Within ML-DFT-r2SCAN, a-Al17B27Ti56 (remark: a learned potential made the glass) is found to have a mass density of 4.14 g/cc.
The In–Sc antisite pair in cubic ScCo2In intermetallic (Fm-3m) (charge: 0) was studied in ML-DFT-r2SCAN, where its total energy change on exchanging the positions of two nearby atoms equals 1.36 eV.
non-crystalline As23Ge15Se62 was studied in ML-r2SCAN with HSE06's shift (remark: a learned potential made the glass; this method failed a lab check), where its predicted Tauc gap energy ET equals 1.69 eV.
Ca(001) in contact with SrMoO4(001) was studied in ML-r2SCAN+rVV10 (remark: this method failed a lab check), where its work of interfacial separation per unit area equals 1.29 J/m².